Estimates for ideal, clean interfaces

Mg2Sn(110)/Ba3MgNb2O9(11-20) junction; estimated r2SCAN+rVV10; work of separation 0.97 J/m²
ZnAl2O4(100)/Si(100) junction; estimated r2SCAN+rVV10; work of separation 2.63 J/m²
Sr(111) on NbN(110) (rock salt structure); estimated r2SCAN+rVV10 (remark: this method has passed no lab check, and failed one on pairs that react); work of separation 2.41 J/m²
6H SiC(0001)A/MgCl2(0001) junction; estimated r2SCAN+rVV10; work of separation 0.23 J/m²
NdSe(100)/SmSF(001) junction; estimated r2SCAN+rVV10 (remark: this method failed a lab check: work of separation); work of separation 1.34 J/m²
TaO2(100)/Ca3VN3(010) junction; estimated r2SCAN+rVV10 (remark: this method failed a lab check: work of separation); work of separation 1.12 J/m²
Hf(10-11)/Cu2CdSnS4(001) junction; estimated r2SCAN+rVV10 (remark: this method failed a lab check: work of separation); work of separation 3.1 J/m²
BaHBr(001)/ferroelectric orthorhombic HfO2(100) junction; estimated r2SCAN+rVV10; work of separation 0.35 J/m²